amorphous Mg0.6Zr0.4O1.4 on 4H-SiC by ML-r2SCAN with hybrid band edges (remark: a learned potential made the glass; this method failed a lab check) -> conduction band discontinuity (Mg0.6Zr0.4O1.4 relative to 4H-SiC) 0.46 eV
amorphous Ga16Al11S62Te11 by an ML model of a learned potential -> density 3.17 g/cm^3